Machine-learning estimates, not calculations

formula	symmetry	system	theory	remark	result
wurtzite GaN	P63mc	In on Ga's site next to interstitial Mn	ML-HSE06	shallow levels aren't counted	+1/0 charge-state transition energy above the VBM 2.31 eV
rutile GeO2	-	interstitial F atom adjacent to the N-on-O substitution	ML-estimated HSE06	shallow levels aren't counted	ε(+1/0) − E_V 1.17 eV
β-Si3N4	-	Lu on Si's site next to interstitial O	estimated HSE06	shallow levels aren't counted	0/-1 ionization level above the VBM 1.02 eV
alpha-Al2O3	R-3c	single Hf atom replacing Al next to the Li_Al substitutional defect	surrogate HSE06	shallow levels aren't counted	thermodynamic charge transition level (0/-1) from the valence band 1.08 eV
diamond (C)	-	pair made of vanadium on a lattice site and interstitial Na	surrogate HSE	shallow levels aren't counted	transition level above valence band (+2/+1) 1.17 eV
beta-Ga2O3	C2/m	substitutional In on the Ga site and P substituting for O on neighbouring sites	estimated HSE06	shallow levels aren't counted	energy of the +5/+3 transition above the valence band top 1.29 eV
rhombohedral LaAlO3	-	nearest-neighbour configuration of substitutional Sr on the Al site and substitutional Mo on the La site	surrogate HSE06	shallow levels aren't counted	transition level above valence band (0/-1) 3.55 eV
HfZrO4	Pc	La substituting for Hf next to substitutional P on the Hf sublattice, an ordered alloy	ML-HSE06	shallow levels aren't counted	+2/+1 thermodynamic level (from VBM) 0.55 eV
GaSb-I	-	Cl interstitial next to a H_i interstitial	surrogate HSE06	shallow levels aren't counted	transition level above valence band (+2/0) 0.03 eV
bulk 2H-MoS2	-	F at a site normally held by S next to substitutional Cl on the S site	surrogate HSE06	shallow levels aren't counted	ε(+1/0) above the valence band maximum 0.62 eV
monoclinic ZrO2	-	Na_i defect with an extra Na atom between lattice sites as its nearest neighbour	estimated HSE06	shallow levels aren't counted	thermodynamic charge transition level (+2/0) from the valence band 4.85 eV
wurtzite ZnO	-	complex of a La_Zn substitution and a V_Zn vacancy	ML-estimated HSE06	shallow levels aren't counted	energy of the +1/0 transition above the valence band top 0.44 eV
ZB GaAs	-	Ti at a site normally held by Ga directly beside a single Te atom replacing As	ML-predicted HSE06	shallow levels aren't counted	transition level above valence band (+2/+1) 0.21 eV
bulk hexagonal BN	-	Ag_B-Na_B complex	ML-estimated HSE06	shallow levels aren't counted	thermodynamic -3/-4 level above the valence band 4.08 eV
orthorhombic Si2N2O	-	one C atom in place of a host N atom as a nearest neighbour of K at a site normally held by Si	estimated HSE06	shallow levels aren't counted	ε(+1/0) referenced to the valence band edge 1.19 eV
rutile TiO2	-	one Ta atom in place of a host Ti atom directly beside I at a site normally held by O	ML-predicted HSE06	shallow levels aren't counted	+4/+2 level, VBM-referenced 0.62 eV
4H-SiC	-	vanadium-for-Si substitution next to a vanadium-for-Si substitution	estimated hybrid DFT (HSE06)	shallow levels aren't counted	ε(+/0) − Ev 0.93 eV
wurtzite AlN	P63mc	Nb replacing an Al atom next to P substituting for Al	estimated HSE06	shallow levels aren't counted	+2/+1 charge-state transition energy above the VBM 3.33 eV
monoclinic HfO2	-	Sn replacing a Hf atom paired with a Ni interstitial	ML-estimated HSE06	shallow levels aren't counted	transition level above valence band (+1/0) 3.14 eV
MgO	Fm-3m	complex of a V_Mg vacancy and a Be_i interstitial	ML-HSE06	shallow levels aren't counted	ε(+1/0) above the valence band maximum 0.36 eV
α-quartz SiO2	-	Zn-on-Si substitution and substitutional Al on the Si site on neighbouring sites	surrogate HSE06	shallow levels aren't counted	thermodynamic charge transition level (+1/0) from the valence band 0.5 eV
silicon	-	first-neighbour pair formed by the Ag_Si substitutional defect and interstitial Si	ML-predicted HSE06	shallow levels aren't counted	location of ε(0/-1) above the valence band edge 1.04 eV
hexagonal La2O3	-	complex of an extra, interstitial Cr atom and an O interstitial	ML-HSE06	shallow levels aren't counted	transition level above valence band (-2/-3) 5.02 eV
hafnon, HfSiO4	-	interstitial Cu adjacent to the S_O substitutional defect	surrogate HSE06	shallow levels aren't counted	thermodynamic charge transition level (-1/-2) from the valence band 7.14 eV
crystalline InGaZnO4, with Ga and Zn ordered in rows	-	Cd occupying one In site directly beside Sc occupying one Zn site	ML-predicted HSE06	shallow levels aren't counted	position of the +1/0 level above the VBM 0.28 eV
tetragonal SrTiO3	-	Ca on Sr's site next to W on Sr's site	ML-predicted HSE06	shallow levels aren't counted	+3/+2 thermodynamic level (from VBM) 2.22 eV
zinc-blende InP	-	nearest-neighbour pair of the Ag-on-In substitution and substitutional Fe on the In site	ML-HSE06	shallow levels aren't counted	thermodynamic charge transition level (-2/-3) from the valence band 1.31 eV
2H-WSe2	-	C on Se's site next to P on W's site	estimated HSE06	shallow levels aren't counted	transition level above valence band (-1/-2) 1.19 eV